Neural-network predictions for real and hypothetical materials:

ML-r2SCAN with HSE06 band edges gives a film of ZrN on Si(111) (remark: this method failed a lab check) an n-type SBH of 0.45 eV.
ML-r2SCAN with HSE06 band edges gives a K_i center in FK3O3Si (R-3c, #167) (remark: further charges may be stable) an ε(+/0) − Ev of 5.30 eV.
ML-r2SCAN+rVV10 gives 1L Bi2Te3/Pb(100) a work of adhesion W_adh for rigid separation of 0.39 J m⁻².
ML-r²SCAN gives amorphous Ge31Te35Se34 (remark: a learned potential made the glass) a static dielectric constant of 15.4.
ML-r2SCAN+rVV10 predicts that C9H13Cl3N2O (P-1, #2) has a hole effective mass mp* of 8.5 mₑ.
ML-r²SCAN gives amorphous 75MgO-16.2Li2O-8.8B2O3 (mol%) (remark: a learned potential made the glass) a static dielectric constant of 8.8.
ML-r2SCAN with hybrid band edges gives 4H-SiC covered by Ca0.6Hf0.4O1.02N0.25 (remark: a learned potential made the glass; this method failed a lab check) a conduction band offset (CBO, Ca0.6Hf0.4O1.02N0.25 relative to 4H-SiC) of -0.13 eV.
ML-r²SCAN predicts that BaBi2LaO4 (P4/mmm, #123) has a predicted band-gap energy of 0.00 eV.
ML-r2SCANh gives SnC2NH8I3 (P2/c, #13) a static dielectric constant of 10.4.
ML-r2SCAN+rVV10 with HSE06 band edges gives R-3m YOF(0001) on R-3m Sr2NI(10-14), fit 2 a valence band step from Sr2NI to YOF of -3.74 eV.
ML-GGA-PBEsol gives MnFeGe2 (Pmmn) a bulk modulus B of 165 GPa.
ML-r²SCAN predicts that Ni3Mo on a HfSiO4 substrate (remark: a learned potential made the glass) has a work of adhesion Wad for rigid separation of 1.06 J m⁻².
ML-HSE gives a (21-30) slab of strontium metaniobate (SrNb2O6) (P6_3/mcm, #193) (from the bulk band edges) an ionisation energy of 8.23 eV.
ML-r²SCAN gives Ge3La2Rh (P6/mmm, #191) an ωp of 2.62 eV.
ML-r²SCAN predicts that the Mn–Ni antisite pair in MnNi9V2 (P4/mmm, #123) (charge: 0) has a formation energy of a close antisite pair of 0.44 eV.
ML-r2SCAN+rVV10 with HSE06 band edges predicts that BaWO4(101) covered by In(101) has an n-type SBH of 2.24 eV.